Q: What does ML-r2SCAN with HSE06's shift give for amorphous Hf0.95Ca0.05O1.95 (remark: a learned potential made the glass; this method failed a lab check)?
A: The predicted Eg (Tauc) is 5.5 eV.

Q: What does ML-r2SCAN with HSE06's shift give for amorphous Ga0.71P0.29O1.79 (remark: a learned potential made the glass; this method failed a lab check)?
A: The predicted Eg (Tauc) is 4.5 eV.

Q: What does ML-r2SCAN with HSE06's shift give for amorphous Al0.59Sn0.27Ge0.09B0.05O1.68 (remark: a learned potential made the glass; this method failed a lab check)?
A: The predicted Eg (Tauc) is 3.7 eV.

Task: estimate the ML-r2SCAN with HSE06's shift result for amorphous As44Ta26Ge17Mg13 oxide (remark: a learned potential made the glass; this method failed a lab check).
Answer: predicted Eg (Tauc) 4.7 eV

Q: What does ML-r2SCAN with HSE06's shift give for amorphous B0.64Ta0.36O1.86 (remark: a learned potential made the glass; this method failed a lab check)?
A: The predicted Eg (Tauc) is 5.1 eV.

Task: estimate the ML-r2SCAN with HSE06's shift result for amorphous Ti44Ta33Hf15Si8 oxide (remark: a learned potential made the glass; this method failed a lab check).
Answer: predicted Eg (Tauc) 4.3 eV

Task: estimate the ML-r2SCAN with HSE06's shift result for amorphous Ti48Nb45Y7 oxide (remark: a learned potential made the glass; this method failed a lab check).
Answer: predicted Eg (Tauc) 4.1 eV

Q: What does ML-r2SCAN with HSE06's shift give for amorphous Hf0.86Sc0.08Si0.06O1.96 (remark: a learned potential made the glass; this method failed a lab check)?
A: The predicted Eg (Tauc) is 5.5 eV.

Q: What does ML-r2SCAN with HSE06's shift give for amorphous Sb26Se44Sn22Te8 (remark: a learned potential made the glass; this method failed a lab check)?
A: The predicted Eg (Tauc) is 0.8 eV.

Task: estimate the ML-r2SCAN with HSE06's shift result for amorphous Si0.4Al0.33Zr0.27OxNy (N/(N+O) = 0.33) (remark: a learned potential made the glass; this method failed a lab check).
Answer: predicted Eg (Tauc) 4.0 eV

Q: What does ML-r2SCAN with HSE06's shift give for amorphous Al0.59Hf0.29Nb0.12O1.765 (remark: a learned potential made the glass; this method failed a lab check)?
A: The predicted Eg (Tauc) is 4.5 eV.

Task: estimate the ML-r2SCAN with HSE06's shift result for amorphous Ga18Sb29Se53 (remark: a learned potential made the glass; this method failed a lab check).
Answer: predicted Eg (Tauc) 1.1 eV